compound  symmetry  case  method  remark  result
Sr<sub>2</sub>CO<sub>4</sub>  P2<sub>1</sub>/m, #11  -  ML-r2SCAN  -  C<sub>66</sub> 26.5 GPa
Ga<sub>4</sub>GeO<sub>8</sub>  C2/m, #12  Si at the Ga position, in the growth limit that most favours this defect  ML-r²SCAN with HSE06 band edges  further charges may be stable  ΔE<sub>f</sub>(q = +1) with the Fermi energy at the VBM -2.89 eV
In<sub>0.6875</sub>Al<sub>0.3125</sub>As<sub>0.6875</sub>P<sub>0.3125</sub>/Zn<sub>x</sub>Mg<sub>1−x</sub>Te (x = 0.5625) heterostructure, coherently strained to (001)-oriented InP  -  -  ML-HSE06 + SOC  -  predicted band gap of the second layer 1.93 eV
ErNiP  F-43m, #216  -  ML-r2SCAN  4f moments left out  μ<sub>0M</sub> 0.018 T
Ni<sub>4</sub>CoAlSi<sub>4</sub>  P4mm, #99  -  ML-r2SCAN  -  magnitude of the spin polarization at the Fermi level 2.6 %
Y<sub>4</sub>Zn<sub>3</sub>In<sub>2</sub>FeCu<sub>14</sub>  P-31m, #162  -  ML-r2SCAN  -  atomic volume 15.9 Å3/atom
AgTiSb  P4/nmm  -  ML-r2SCAN  -  interband imaginary permittivity ε″ at 2 eV 19.1
Cs<sub>10</sub>Sr<sub>3</sub>Be<sub>3</sub>Cd<sub>3</sub>In<sub>2</sub>Te<sub>17</sub>  Cmcm, #63  -  ML-r²SCAN+rVV10 and PBEsol+U  -  optical refractive index 2.38
Ba<sub>2</sub>NI  R-3m, #166  absolute temperature 300 K  ML-r²SCAN+rVV10  -  volumetric specific heat at constant volume 1.28 MJ/(m³ K)
Mg<sub>8</sub>TcSn<sub>7</sub>Sb<sub>16</sub>  P-4, #81  -  ML-r²SCAN+rVV10 shifted to the HSE06 gap  -  birefringence in the long-wavelength limit 0.057
YAgSeTe  Cmm2  at 300 K  ML-r2SCAN  -  anharmonic phonon linewidth as a percentage of phonon frequency (weighted by heat capacity) 5.62
R-3c Ga2O3(01-12) on R-3m RbHoSe2(10-14)  -  -  ML-r²SCAN+rVV10 with HSE06 band edges  4f levels left out  conduction band offset E<sub>c</sub>(film) − E<sub>c</sub>(substrate) -0.61 eV